Estimates for ideal, clean interfaces

With ML-estimated r2SCAN+rVV10, we obtain for Pm-3m MgPd(110) on Im-3m Nb(100) a work of separation per unit area of 2.92 J/m².
Calculations on a film of VTc(110) [Pm-3m] on W2C(010) [Pbcn] with ML-estimated r2SCAN+rVV10 yield a work of separation per unit area of 5.36 J/m².
With ML-estimated r2SCAN+rVV10, we obtain for a film of VH2(111) [Fm-3m] on NdB6(111) [Pm-3m] a work of separation per unit area of 2.2 J/m².
With ML-estimated r2SCAN+rVV10, we obtain for a film of AlGaN2(010) [Pmc2_1] [wurtzite (10-10)] on NdN(100) [Fm-3m] a work of separation per unit area of 1.5 J/m².
Calculations on a film of AgBr(100) [Fm-3m] on SnTe(100) [Fm-3m] with ML-estimated r2SCAN+rVV10 yield a work of separation per unit area of 0.47 J/m².
With ML-estimated r2SCAN+rVV10, we obtain for P63mc Ru7B3(10-10) on Pm-3n W(100) a work of separation per unit area of 5.72 J/m².
With ML-estimated r2SCAN+rVV10, we obtain for a film of Hf(10-10) [P6_3/mmc] on FeSi(100) [P2_13] (remark: this method failed a lab check: work of separation) a work of separation per unit area of 4.44 J/m².
With ML-estimated r2SCAN+rVV10, we obtain for a film of OsSi(100) [P2_13] on Ag2GeS3(100) [Cmc2_1] a work of separation per unit area of 1.92 J/m².
With ML-estimated r2SCAN+rVV10, we obtain for Pm-3n Nb3Te(111) on P-3m1 HfS2(0001) (remark: this method failed a lab check: work of separation) a work of separation per unit area of 1.72 J/m².
Calculations on a film of YSi2(101) [I4_1/amd] on Sm2O2Te(102) [I4/mmm] with ML-estimated r2SCAN+rVV10 (remark: this method failed a lab check: work of separation) yield a work of separation per unit area of 1.29 J/m².
With ML-estimated r2SCAN+rVV10, we obtain for a film of NiAl(110) [Pm-3m] on Co2AlSi2(0001) [P-3m1] a work of separation per unit area of 2.72 J/m².
Calculations on a film of SrTiO3(100) [Pm-3m] on Cs2TeBr6(100) [Fm-3m] with ML-estimated r2SCAN+rVV10 yield a work of separation per unit area of 0.23 J/m².
Calculations on a film of Nb3Au(110) [Pm-3n] on VN(100) [Fm-3m] with ML-estimated r2SCAN+rVV10 yield a work of separation per unit area of 3.78 J/m².
With ML-estimated r2SCAN+rVV10, we obtain for Tl(0001)/MoC(10−11) (remark: this method has passed no lab check, and failed one on pairs that react) an interface separation energy of 1.7 J/m².
Calculations on a film of RbLaSe2(10-14) [R-3m] on PtO2(010) [Pnnm] with ML-estimated r2SCAN+rVV10 yield a work of separation per unit area of 1.3 J/m².
With ML-estimated r2SCAN+rVV10, we obtain for a film of Co2FeAl(111) [Fm-3m] on CuInO2(01-12) [R-3m] (remark: this method failed a lab check: work of separation) a work of separation per unit area of 1.95 J/m².